{"formula": "F5UV", "sg": "No. 15", "xc": "ML-r2SCAN+U", "shear modulus [GPa]": 24.9}
{"formula": "KNb0.75Sb0.25O3/Ba0.5Sr0.5Hf0.75Ti0.25O3 on KTaO3(001)", "xc": "an ML model of a dielectric-dependent hybrid + SOC", "remark": "this method failed a lab check", "VBO (KNb0.75Sb0.25O3 − Ba0.5Sr0.5Hf0.75Ti0.25O3) [eV]": -0.03}